Estimates, from a fitted model

Columns: ML-estimated bandgap [eV]; ML-estimated bulk modulus [GPa]; ML-estimated average volume per atom [Å³]
Tl₂VNb₂S₆ (thallium vanadium niobium sulfide) = 0.50 53 21.2
Ti₂CuO₅ (titanium copper oxide) = 2.26 145 10.75
AsSe₀.₀₆S₀.₉₄ = 2.22 12.3 25.0
cubic H₄I₂Li₂Te [Fm-3m, no. 225] = 3.70 11.2 22.2
CsYbCdS₃ (cesium ytterbium cadmium sulfide) = 2.74 31.3 27.6
Sn₀.₆₇B₀.₃₃O₂ = 3.90 185 10.98
HgLuS₅Sb = 1.76 40.4 23.1
Sm15Cu8N25 = 0.78 150 14.01
Al₇CCoN₁₀Ni = 2.96 170 10.89
Br₂C₄N₄PdTl₂ = 3.20 14.0 22.0
Rb₀.₀₄K₀.₉₆InSe₂ (rubidium potassium indium selenide) = 2.62 23.8 29.9
Cl₅CsGe₂ = 4.15 12.2 30.3
Cd₂Ir₂O₇ (cadmium iridium oxide) = 0.07 200 11.78
InBi₂S₄Cl₀.₉Br₀.₁ = 1.57 40.8 23.9
As₃Li₃Y = 0.61 53 18.29
hexagonal EuAl₁₁.₉₂Cr₀.₀₈O₁₉ (europium aluminum chromium oxide) [P6₃/mmc, no. 194] = 5.28 204 9.50
Bi₀.₉₅La₀.₀₅SbSe₃ = 0.83 36.2 27.6
In₂Se₂.₂₉Te₀.₇₁ = 1.48 24.1 31.4
OTeTi = 0.38 38.5 19.21
K₁.₉Rb₀.₁TiCu₂S₄ = 2.09 35.9 21.9
silver cadmium iodide = 3.06 12.9 36.6
Ag₃As₀.₉₄Ni₀.₀₆O₄ = 1.58 80 14.32
cubic AsBrLi₆O₅ [F-43m, no. 216] = 5.49 60 11.75
AgCu₁.₈₅Na₀.₁₅TaS₄ = 2.65 31.8 22.2
Tb4GaSb0.95Sc0.05S9 = 2.21 67 21.9
rhombohedral RbAlTe₂ (rubidium aluminum telluride) [R-3m, no. 166] = 2.56 15.8 36.3
K₂Al₂SnS₆ (potassium aluminum tin sulfide) = 2.81 20.8 25.8
CFe₃O₈Sb₂ = 2.35 71 12.98
Ba₀.₂Sr₁.₈WO₅ (barium strontium tungsten oxide) = 3.98 94 14.03
Cs2Ti0.99Ta0.01Ag2S4 = 2.45 25.7 27.5
rhombohedral Cd₆Ge₆H₁₂O₂₄ [R-3, no. 148] = 4.35 62 11.43
Br₂Ca₃Cd₂O₄ = 3.67 67 17.50